Surrogate-model predictions

Compound, Functional, Remark, W_sep [J/m2]
Pnma Co2Si(100) on I4/mmm Ba2HfS4(001), surrogate r2SCAN+rVV10, this method failed a lab check: work of separation, 1.92
cubic MgPd(110)/cubic LaNi2(110) junction, surrogate r2SCAN+rVV10, -, 2.52